Estimates for ideal, clean interfaces

Calculations on Pnma SrGd2O4(001) on Fm-3m SnF3(110) with ML-predicted r2SCAN+rVV10 yield a W$_{sep}$ of 1.24 J m-2.

With ML-predicted r2SCAN+rVV10, we obtain for a film of cubic BaMoO$_3$(110) on tetragonal MgF$_2$(100) (remark: this method failed a lab check: work of separation) a W$_{sep}$ of 0.9 J m-2.

With ML-predicted r2SCAN+rVV10, we obtain for a film of tetragonal Cr$_5$B$_3$(101) on cubic MgAu(110) a W$_{sep}$ of 2.81 J m-2.

Calculations on Pnma CaSnO3(010) on P4/nmm SrHCl(001) with ML-predicted r2SCAN+rVV10 yield a W$_{sep}$ of 0.84 J m-2.

With ML-predicted r2SCAN+rVV10, we obtain for a film of cubic PdCu$_3$(100) on orthorhombic Ru$_5$Si$_3$(010) a W$_{sep}$ of 3.72 J m-2.

Calculations on a film of WC-type ZrTe(10-10) on α-Ti$_3$AlC$_2$(0001) with ML-predicted r2SCAN+rVV10 yield a W$_{sep}$ of 2.68 J m-2.

Calculations on a film of hexagonal Ti$_5$Si$_3$(10-10) on cubic PtAl(100) with ML-predicted r2SCAN+rVV10 yield a W$_{sep}$ of 3.61 J m-2.

With ML-predicted r2SCAN+rVV10, we obtain for a film of β-ThCl$_4$(101) on tetragonal ZnSnAs$_2$(110) a W$_{sep}$ of 0.34 J m-2.

Calculations on C2/m TaSb2(001) on Pnma TiSi(210) with ML-predicted r2SCAN+rVV10 yield a W$_{sep}$ of 2.74 J m-2.

Calculations on Ibam Ba2ZnBi2(010) on Fm-3m ScN(100) with ML-predicted r2SCAN+rVV10 yield a W$_{sep}$ of 0.58 J m-2.

With ML-predicted r2SCAN+rVV10, we obtain for a film of hexagonal WB$_2$(0001) on orthorhombic Cu$_3$Ge(001) a W$_{sep}$ of 4 J m-2.

Calculations on a film of hexagonal MoC(11-20) on orthorhombic CuTe(001) with ML-predicted r2SCAN+rVV10 yield a W$_{sep}$ of 1.26 J m-2.

With ML-predicted r2SCAN+rVV10, we obtain for a film of hexagonal Re(0001) on orthorhombic InGaN$_2$(010) [wurtzite (10-10)] (remark: this method failed a lab check: work of separation) a W$_{sep}$ of 2.65 J m-2.

With ML-predicted r2SCAN+rVV10, we obtain for a film of tetragonal MoSi$_2$(001) on triclinic Ca$_2$V$_2$O$_7$(101) (remark: this method failed a lab check: work of separation) a W$_{sep}$ of 1.05 J m-2.

Calculations on P63/mmc Pm(0001) on P63/mmc Dy(0001) with ML-predicted r2SCAN+rVV10 yield a W$_{sep}$ of 2.25 J m-2.

With ML-predicted r2SCAN+rVV10, we obtain for a film of monoclinic Hf$_2$Te(001) on tetragonal CuAl$_2$(101) a W$_{sep}$ of 1.26 J m-2.

Calculations on a film of Mn5Si3-type Y$_5$Si$_3$(0001) on trigonal V$_6$C$_5$(0001) with ML-predicted r2SCAN+rVV10 yield a W$_{sep}$ of 3.8 J m-2.

With ML-predicted r2SCAN+rVV10, we obtain for a film of cubic LaCd(100) on orthorhombic perovskite NaMgF$_3$(101) (remark: this method failed a lab check: work of separation) a W$_{sep}$ of 1.06 J m-2.

With ML-predicted r2SCAN+rVV10, we obtain for a film of tetragonal Zr$_3$Si(110) on hexagonal ZnO(10-10) (remark: this method failed a lab check: work of separation) a W$_{sep}$ of 3.38 J m-2.

With ML-predicted r2SCAN+rVV10, we obtain for a film of hexagonal Li$_3$P(0001) on tetragonal KAlF$_4$(001) a W$_{sep}$ of 0.56 J m-2.

With ML-predicted r2SCAN+rVV10, we obtain for a film of tetragonal LuPO$_4$(110) on orthorhombic AgCu$_2$PS$_4$(110) a W$_{sep}$ of 0.54 J m-2.

With ML-predicted r2SCAN+rVV10, we obtain for a film of hexagonal LaZn$_5$(0001) on monoclinic Nb$_2$O$_5$(100) (remark: this method failed a lab check: work of separation) a W$_{sep}$ of 1.46 J m-2.

Calculations on a film of perovskite CaSnO$_3$(100) on cubic GaN(110) with ML-predicted r2SCAN+rVV10 yield a W$_{sep}$ of 1.96 J m-2.

Calculations on a film of pyrite-type CuS$_2$(100) on monoclinic Ba$_2$ZnO$_3$(001) with ML-predicted r2SCAN+rVV10 (remark: this method failed a lab check: work of separation) yield a W$_{sep}$ of 0.58 J m-2.

Calculations on a film of cuprite Cu$_2$O(110) on cubic NbRuSb(100) with ML-predicted r2SCAN+rVV10 yield a W$_{sep}$ of 2.23 J m-2.

With ML-predicted r2SCAN+rVV10, we obtain for P-421c Pd4S(100) on P21 HfZrO4(102) [ferroelectric hafnia (210)] (remark: this method failed a lab check: work of separation) a W$_{sep}$ of 1.57 J m-2.

Calculations on a film of cubic LaCd(100) on tetragonal Pd$_4$Se(001) with ML-predicted r2SCAN+rVV10 yield a W$_{sep}$ of 4.22 J m-2.

With ML-predicted r2SCAN+rVV10, we obtain for a film of cubic ZrRh$_3$(100) on fcc Pd(100) a W$_{sep}$ of 5.28 J m-2.

Calculations on R-3m KPrS2(0001) on R-3m Sb2Te3(0001) with ML-predicted r2SCAN+rVV10 yield a W$_{sep}$ of 0.31 J m-2.

With ML-predicted r2SCAN+rVV10, we obtain for a film of hexagonal Hf$_3$Al$_3$C$_5$(0001) on cubic Co$_2$MnSi(111) a W$_{sep}$ of 3.51 J m-2.

With ML-predicted r2SCAN+rVV10, we obtain for a film of fcc Pd(111) on trigonal Ge$_2$Sb$_2$Te$_5$(0001) (remark: this method failed a lab check: work of separation) a W$_{sep}$ of 1.76 J m-2.

Calculations on Pm-3m TmTl(110) on P42/mnm RuO2(100) with ML-predicted r2SCAN+rVV10 yield a W$_{sep}$ of 3.76 J m-2.